# Predictions of a model fitted to DFT for real and hypothetical materials

We ran ML-r2SCAN+rVV10 on I41/amd HfSiO4(101) on P63mc ZnO(11-20) (remark: this method failed a lab check) and found that its work of separation per unit area is 1.45 J m⁻².
We ran ML-r2SCAN+rVV10 on orthorhombic IrGe (101) on a hexagonal WN (0001) substrate (remark: this method failed a lab check) and found that its work of separation per unit area is 5.02 J m⁻².
We ran ML-r2SCAN+rVV10 on cubic LiBr (100) on an orthorhombic CaZrO3 (010) substrate (remark: this method failed a lab check) and found that its work of separation per unit area is 1.07 J m⁻².
When P-3m1 La2O2S(0001) on Fd-3m La2Hf2O7(110), fit 2 is calculated with ML-r2SCAN+rVV10 (remark: this method failed a lab check), the work of separation per unit area is 1.03 J m⁻².
When fcc Al (111) on an orthorhombic Sr3GeO (100) substrate is calculated with ML-r2SCAN+rVV10 (remark: this method failed a lab check), the work of separation per unit area is 1.00 J m⁻².
When orthorhombic IrSi (010) on a tetragonal HfH2 (101) substrate is calculated with ML-r2SCAN+rVV10 (remark: this method failed a lab check), the work of separation per unit area is 3.00 J m⁻².
When trigonal SiO2 (10-10) on a Sr2Bi2O5 (100) [P2_1/c] substrate is calculated with ML-r2SCAN+rVV10 (remark: this method failed a lab check), the work of separation per unit area is 1.98 J m⁻².
We ran ML-r2SCAN+rVV10 on cubic AlP (110) on a L-Mg2NF (101) substrate (remark: this method failed a lab check) and found that its work of separation per unit area is 0.95 J m⁻².